Values estimated by a neural network (not calculations).

According to ML-r2SCAN with HSE06 band edges, a P_{i} center in orthorhombic PCuPtSe3 [P2_12_12_1] (in the growth that favours it most) (remark: further charges may be stable) has a formation energy with Fermi level in mid gap of 2.5 eV.
At the ML-r2SCAN with HSE06 band edges level, a Hf_{Sc} center in monoclinic ScMoN3 [P2_1/m] (remark: further charges may be stable) shows a transition level above valence band (+1/0) of 2.2 eV.
According to ML-HSE, triclinic CuHgMn2O6 (-114) [P-1] (from the bulk band edges) has an ionization energy of 7.5 eV.
According to ML-r2SCANh, trirutile ZnTa2O6 (remark: without LO-TO splitting) has a top optical phonon of 891 cm-1.
According to ML-r2SCAN+rVV10, AgBiSe2 [P-3m1] has a mean electron mass of 0.18 m_e.
According to ML-r²SCAN, tetragonal MnPd12Ga3 (001) [P4/mmm] has an adsorption energy of CO by r2SCAN of -1.8 eV.
At the ML-r²SCAN level, orthorhombic Pd5CoCu2 [Pbam] shows a plasma frequency of 4.8 eV.
At the ML-r2SCAN+rVV10 level, the (0001) surface of Bi3PS6 [R-3m] shows a surface energy of 0.2 J/m2.
According to ML-r2SCAN+rVV10, a Pt(001) coating on scheelite-structured PbWO4(101) (remark: this method failed a lab check) has a work of separation of 0.8 J/m².
At the ML-HSE06 with spin–orbit coupling level, the In0.5Al0.3125Ga0.1875As–In0.625Ga0.375As heterointerface, pseudomorphic on InP(001) (remark: this method failed a lab check) shows an electron barrier from the first layer into the second of -0.4 eV.
At the ML-HSE level, cubic LiTaMgSi [F-43m] shows a predicted band gap of 0.0 eV.
According to ML-r2SCAN+rVV10, an orthorhombic V3B4(001)/tetragonal W5Si3(101) stack (remark: this method failed a lab check) has a work of separation of 5.2 J/m².
At the ML-r2SCAN with HSE06's shift level, non-crystalline 64SiO2·14.3Y2O3·21.7HfO2 (remark: a learned potential made the glass; this method failed a lab check) shows a predicted Tauc gap of 6.2 eV.
According to ML-r2SCAN+rVV10, tetragonal CdCe4O4S5 [I4/mmm] has a predicted band gap of 0.5 eV.
According to ML-HSE, tetragonal RaSr2CrO5 [I4/mcm] has an electronic permittivity of 3.8.
According to ML-r²SCAN, ScTi3N5 [P-1] (remark: without LO-TO splitting) has a top optical phonon of 760 cm-1.
At the ML-HSE06 with spin–orbit coupling level, In0.5Al0.5Sb/InAs on InP(001) (remark: this method failed a lab check) shows an electron barrier from the first layer into the second of -1.0 eV.
According to ML-r2SCAN+rVV10 with HSE06 band edges, the cubic InSb(110)/cubic CrN(100) heterojunction has a valence offset (film less substrate) of 0.7 eV.
At the ML-r²SCAN level, non-crystalline 85.7SiO2·8.6Al2O3·5.7Ta2O5 (remark: a learned potential made the glass) shows a formation energy of -2.9 eV/atom.
At the ML-r²SCAN level, orthorhombic Ag2GdInHf2Se8 (001) [P222_1] shows an ionization energy of 5.9 eV.
According to ML-r2SCAN+rVV10, rhombohedral Ba3YScTe6 [R-3c] has an energy of formation of -1.9 eV/atom.
At the ML-r²SCAN level, amorphous Si87Y13 oxynitride with 29% N (remark: a learned potential made the glass) shows a static dielectric constant of 6.9.
According to ML-r²SCAN, monoclinic C5H13NO7 [P2_1] (remark: without LO-TO splitting) has a top optical phonon of 3497 cm-1.
According to ML-r²SCAN, orthorhombic Sr2Si [Pnma] (remark: without LO-TO splitting) has a top optical phonon of 228 cm-1.